About these data: all values are estimated by a machine-learned model of the named method and are neither calculated nor measured. Some random noise has been added.

Estimated binding energy of the complex (neutral pair from neutral constituents, positive if bound) for Al on Ge's site next to Se on Si's site in zinc-blende SiGe (F-43m, an ordered alloy) (ML-estimated HSE06): 2.1 eV.
Based on ML-estimated r2SCAN, the dopant segregation energy for Zn on a host lattice site sitting between the Nb<sub>3</sub>Ge film and the Si(111) surface (remark: an idealized interface) is estimated at -1.67 eV.
ML-estimated HSE06 predicts the pair binding energy (energy released on pairing) for neutral defects for the (P(Ge)–Ni(Ge)) defect complex in zinc blende Si0.5Ge0.5 (F-43m, ordered mixed crystal) to be 1.5 eV.
The short answer is that the ML-estimated HSE06 pair binding energy (positive if bound) for neutral pair from neutral constituents for a vacancy of Ga next to interstitial Nb in CuAu-I ordered InGaAs2 (P-4m2, an ordered alloy) is about 3.77 eV.
With exchange and correlation described by ML-estimated HSE06, the binding energy of the complex (neutral pair from neutral constituents, positive = bound) for a pair made of barium on the germanium site and manganese on the silicon site in zincblende Si0.5Ge0.5 (F-43m, no. 216, ordered alloy) is 1.95 eV.
The table lists the ML-estimated r2SCAN solute segregation energy (energy with the dopant at its preferred interface site less that with it in the semiconductor) for an interstitial Nb atom sitting between the Ru film and the Ge(001) surface (remark: an idealized interface) as -2.54 eV.
In ML-estimated r2SCAN, the best-site segregation energy (interface minus semiconductor interior) associated with an extra Zr atom between lattice sites placed at the PtSn<sub>2</sub>-on-Si(001) interface (remark: an idealized interface) is -2.47 eV.
Result for H on Si's site next to Re on Si's site in zinc-blende SiGe (F-43m, an ordered alloy), ML-estimated HSE06 level, association energy (neutral pair from neutral constituents, energy cost of separating the pair): 0.6 eV.
System: the interface between Ag(001) and Si-terminated V<sub>3</sub>Si(111) containing O at a dose of 8.8e14 cm^-2 (remark: this method has passed no lab check, and failed one on pairs that react); functional: ML-estimated r2SCAN+rVV10; work of separation (relaxed, with the impurity staying on whichever surface gives the lower energy): about 1.0 J/m².
Property: E_bind for neutral defects (positive means attraction); system: a pair made of a H-on-Te substitution and a Li-on-Cd substitution (HTe–LiCd) in cubic CdTe; ML-estimated HSE06 value: about 0.8 eV.
